Estimates, from a fitted model

For each compound: ML-estimated bandgap [electronvolts]; ML-estimated bulk modulus B [GPa]
NaBa2Ta3O10 (P21/m) is 3.81 108
Li3NdP2 is 1.19 56
LaPbBiP2O10 is 3.04 102
Li2PSe3 is 2.67 31.8
K2AgGeSe2.8Te1.2 is 1.59 19.6
FeHf3Se10 is 0.71 41.9
FeRh2O4 (Fd-3m) is 1.71 186
Eu2Zn0.06Cd0.94P2 (Cmc21) is 0.94 55
PdCSN (R3m) is 2.53 27.9
Ag6CdCl8 is 3.16 36.9
Sr2FeGe2S6O is 2.36 48.9
Cs4Mg(SiSe3)2 is 2.99 18.2
CsPb2Cl1.4Br3.6 (I4/mcm) is 3.81 13.8
RbZr2AuI7 is 1.14 14.9
NaSr2Bi2Se4Cl3 is 1.41 35.6
MoSe1.95Te0.05 is 1.45 46.3